Estimates, from a fitted model

# ML-estimated static dielectric constant; ML-estimated thermal conductivity k [W/(m K)]; ML-estimated band gap [electron volts]
In0.69Ga0.31P: 12.2 15.5 1.7
ZnC5SO7: 3.95 2.52 4.7
MnNi(BO3)2: 9.1 8.7 2.2
SrTi0.51Hf0.49O3: 61 4.77 3.5
Eu2Gd6CoGe2O16: 15.4 2.41 2.7
Cs3Cu4F11: 6.3 1.32 3.3
Ba4Li2Mg2Te4O17: 14.6 1.65 3.9
Cu2NiGe2O7: 10.2 5.1 2.7
NaSbO2: 9.8 2.82 2.8
NdCeSbO6: 17.4 3.93 2.9
Ba5Nb0.32O15Ta3.68: 29.7 1.59 4.1
NdYSe3: 19.3 1.24 1.6
Sr2LaNb0.94Ta0.06Ce0.016O6.032: 33.1 1.63 4.0
RbNbNiO4: 10.7 2.01 2.8
Ba1.84Sr0.16YbNbCe0.018O6.036: 34.8 2.76 3.9
Ba2ErTaO6: 32.5 3.26 4.5
Sr6Ca3Mn2Ge6O25: 12.6 1.73 2.8
BaAg2PdO4: 13.3 1.46 1.3
Ge0.75Ir0.25O2: 13.1 12.5 2.2
Na5V3O10: 7.1 2.48 3.2
Ba2YNbCe0.0144Gd0.0016O6.032: 43.2 3.13 3.9
Li0.92Zn0.08NbO3: 36.6 3.35 3.8
Pr2SiFe2O8: 18.0 2.94 2.4
Y0.94VBi0.06O4: 11.6 7.7 3.5
MnFeO3: 18.9 6.5 1.5
BaTi2PbO6: 327 2.29 3.4
orthorhombic Ge2PtSe6 [Pmna]: 14.3 4.25 1.1
LiSbN2: 10.2 17.8 2.6
Hf0.95Mo0.05S2: 27.1 7.3 1.8
Ba2Ce0.018Nd0.2Eu0.8TaO6.04: 35.2 2.62 3.7
Ba3PFe3Si2O14: 11.8 2.27 2.8
cubic KLiMoO4 [Fd-3m]: 5.9 2.18 4.5